Machine-learning estimates, not calculations

{"formula": "cubic NdTe (100)/HfO2 (010) [Pbca] interface", "xc": "ML-predicted r2SCAN+rVV10", "remark": "this method failed a lab check: work of separation", "work of separation [J/m²]": 1.3}
{"formula": "trigonal Sc2C (0001)/orthorhombic RuP2 (010) interface", "xc": "ML-predicted r2SCAN+rVV10", "remark": "this method failed a lab check: work of separation", "work of separation [J/m²]": 3.5}